According to ML-r2SCAN+rVV10 with HSE06 band edges, the Ia$\bar{3}$ La$_2$O$_3$ (110)/Fm$\bar{3}$m NaI (100) heterojunction has a valence-band edge of the film above that of the substrate of -0.31 eV.
According to ML-r2SCAN, BaC$_2$ (barium carbide) (space group P4$_2$/mnm) has an α$_V$/3 at 300 K of 14.4 ppm/K.
At the ML-r2SCAN level, Gd$_2$Zr$_3$N$_3$ (gadolinium zirconium nitride) (space group P4/n) shows an estimated VBM–CBM gap of 0.00 eV.
At the ML-r2SCAN level, amorphous Si58Al27Ca15 oxynitride with 25% N (remark: a learned potential made the glass) shows an ε(0) of 7.6.
According to ML-r2SCAN, MgZnPt2Au2 (space group Pmc21) has an estimated VBM–CBM gap of 0.00 eV.
According to ML-r2SCAN+U, K$_2$HfFeO$_6$ (potassium hafnium iron oxide) (space group C2) has a G-modulus of 38.5 GPa.
At the ML-r2SCAN+rVV10 level, PdTe$_2$/ZrNCl monolayer shows an energy per unit area to separate the interface into unrelaxed slabs of 0.20 J/m^2.
At the ML-r2SCAN level, amorphous Al67Zn20Ca13 oxide (remark: a learned potential made the glass) shows an ε(0) of 9.6.
According to ML-r2SCAN with HSE06 band edges, Cl on O's site in C15H16O4 (space group P21) (in the growth that favours it most) (remark: further charges may be stable) has a defect formation enthalpy with the Fermi energy at midgap of 1.86 eV.
According to ML-r2SCAN, S and Mg on each other's sites in SrMgS2O7 (space group Ama2) (charge: 0) has a swap energy ΔE$_{swap}$ for two nearby atoms of 4.37 eV.
At the ML-HSE06 level, GaRuO$_3$ (gallium ruthenium oxide) (space group I4/mcm) shows an estimated VBM–CBM gap of 0.62 eV.
At the ML model of a dielectric-dependent hybrid + spin-orbit coupling level, BaHf$_x$Sn$_{1-x}$O$_3$ (x = 0.25)/Ba$_{0.5}$Sr$_{0.5}$Zr$_{0.25}$Ti$_{0.75}$O$_3$, coherently strained to (001)-oriented BiIn$_{0.75}$Lu$_{0.25}$O$_3$ (remark: this method failed a lab check) shows a valence-band edge of the first layer above that of the second layer of -0.62 eV.
According to ML-r2SCAN+rVV10 with HSE06 band edges, the Fm$\bar{3}$m PbTe (110)/C2/m Y$_2$Si$_2$O$_7$ (110) heterojunction has a valence-band edge of the film above that of the substrate of 3.35 eV.
At the ML-r2SCAN+rVV10 level, Na2YNpTe4 (space group P2/m) shows a G-modulus of 21.7 GPa.
According to ML-r2SCAN+rVV10, glassy B$_2$O$_3$-Y$_2$O$_3$-SiO$_2$ (molar ratio 57.8:14.7:27.6) (remark: a learned potential made the glass) has a density (d) of 2.75 g/cm³.
According to ML-r2SCAN, LuTeC$_2$ (space group Amm2) has a resistivity ρ at 300 K of 29.1 uOhm cm.